# A fitted model's guesses for real and hypothetical materials (not simulated directly)

formula; space group; functional; onset of direct absorption at 1 per μm [eV]
CeAg3LiTe4; P-43m; ML-r2SCAN+rVV10 shifted to the HSE06 gap; 1.2
NaBaRb2SbI8; P42/nnm; ML-r2SCAN+rVV10 shifted to the HSE06 gap; 2.6